Estimated by a model fitted to DFT

{"compound": "zinc telluride (ZnTe)", "space_group": "F-43m", "system": "migration of the Fe interstitial, zinc-blende, q=0", "method": "ML-HSE06", "migration barrier [eV]": 0.52}